Properties predicted by machine learning for known or invented materials (not simulated directly).

1. Pa2CuBAu2S4O2 (Pm, monoclinic): ML-r2SCAN meta-GGA shear modulus G 22.8 GPa
2. Mn3Ni (Pm-3m, cubic): ML-r2SCAN meta-GGA unscreened plasma frequency 4.36 eV